Machine-learned estimates follow: all values approximate what the named method would give, and none is a calculation or measurement. Some random noise has been added.

Applied to As on O's site next to Na on Sn's site in rutile SnO2 (P42/mnm), estimated hybrid DFT (HSE06) gives the binding energy (energy released on pairing) for neutral defects as about 5.62 eV.
Estimated DFT (r2SCAN) | As on the Si sublattice placed at the B0.9Hf0.1O1.55-on-Si(100) interface (remark: an idealized interface; a learned potential made the glass) | bulk-to-interface transfer energy (dopant energy at the best interface site minus that in the semiconductor) | -0.5 eV
At the estimated DFT (r2SCAN) level, the interface segregation energy (lowest-energy interface site minus semiconductor bulk site) for one S atom in an interstitial position at the interface of Nb6C5 (relaxed from COD 1536531) on Si(111) (remark: an idealized interface) is about -3.5 eV.
Within the estimated DFT (r2SCAN) approximation, the relaxed interfacial work of separation for Bi(0001) on V-terminated VB2(0001) with B at 1.86 monolayer coverage between them (remark: not checked against measurements) takes the value 0.7 J/m^2.
Estimated DFT (r2SCAN) predicts the segregation energy for Ge on the Si sublattice at the interface of ScIr on Si(111) (remark: an idealized interface) to be 0.1 eV.
Entry for W-terminated WC(0001) coated with Bi(0001), with Cl at 1.14 monolayer coverage at the boundary (remark: this method has passed no lab check, and failed one on pairs that react): estimated r²SCAN+rVV10 relaxed work of adhesion = 0.68 J/m^2.
Estimated neutral-interstitial binding energy for interstitial Ag added to a cluster of two C substituted next to a vacancy in Si-I (estimated hybrid DFT (HSE06)): about 4.5 eV.
